Estimates, from a fitted model

For each compound: ML-estimated band gap [eV]; ML-estimated highest optical phonon frequency [cm⁻¹]
barium lutetium niobium oxide (Ba2LuNbO6) is 3.8 810
magnesium tungsten oxide (Mg3WO6) is 3.9 850
In0.995Se0.796S0.199B0.01 is 1.4 340
Ag0.06GaP1.94Rb3 is 1.3 360
gadolinium cobalt manganese oxide (GdCo0.98Mn0.02O3) [R-3c, #167] is 1.2 670
LiMgP0.83As0.17O4 is 7.3 1100
La2O5Sn is 4.3 700
NdSI [Pbca, #61] is 3.0 280
lithium calcium phosphide (LiCaP) is 2.3 400
NbHSn2O7 is 3.8 1700
K10Si4Zn4Se17 is 3.0 460
K2Al4Ag2Sb2Se11 is 2.0 390
C16H8I2Br1.84Cl0.16O2 is 2.4 3300
cesium rubidium lead iodide (Cs0.6Rb0.4PbI3) is 2.0 120
Bi6S8Tl is 0.79 260
CsCd(BiO2)3 is 2.7 620
Bi2Te2.64Se0.36I0.006 is 0.24 140
NTe2 is 1.0 670
aluminum telluride (AlTe) is 2.1 410
Fe7MoS9O28 is 2.7 1100
SrTm2HfBr3N3 is 2.9 640
Ba3La1.8Ta4Bi0.2S16 is 1.5 440
barium zinc oxide (BaZn3O4) [Pm-3n, #223] is 3.5 640
Rh3Pb10Cl3O13 is 1.8 680
manganese aluminum molybdenum oxide (MnAl2Mo3O10) is 1.4 850
BaTe0.95S0.05Mo2O9 is 3.1 1000
CsLaTe1.88Se0.12O6 [Pnma] is 3.8 790
K3La0.97Ce0.03P2O8 is 7.5 1100
yttrium gadolinium nickel antimonide (Y0.97Gd0.03NiSb) is 0.19 200
PbTe0.5Se0.35S0.1275O0.0225 is 0.35 83
RhSbO2.4S1.6 is 1.5 640
Cd2SiGeN4 is 2.7 920